Estimated by a model fitted to DFT

compound & method & remark & result \\
\hline
orthorhombic La2TiO5 (001)/zinc-blende BeTe (110) stack & ML-r2SCAN+rVV10 & - & work of separation per unit area 1.76 J m⁻² \\
tetragonal La2O2Te (103)/hexagonal BaAgP (0001) stack & ML-r2SCAN+rVV10 & - & work of separation per unit area 0.48 J m⁻² \\
Au (111) on a MgSiN2 (100) (β-NaFeO2 structure) substrate & ML-r2SCAN+rVV10 & this method failed its lab check & interface separation energy 1.39 J m⁻² \\
tetragonal WSi2 (110)/tetragonal TiAl3 (101) stack & ML-r2SCAN+rVV10 & - & work of separation per unit area 3.7 J m⁻² \\
P4mm BaTiO3(100) on R-3m TlSbTe2(10-14) & ML-r2SCAN+rVV10 & - & work of separation per unit area 0.53 J m⁻² \\
tetragonal PtS (101)/trigonal Nd2O2Se (0001) stack & ML-r2SCAN+rVV10 & - & work of separation per unit area 0.97 J m⁻² \\
B2 VTc (111)/monoclinic Ni3Sn4 (001) stack & ML-r2SCAN+rVV10 & - & work of separation per unit area 3.53 J m⁻² \\
cubic LaRh2 (110)/orthorhombic BaPd (010) stack & ML-r2SCAN+rVV10 & - & work of separation per unit area 1.73 J m⁻² \\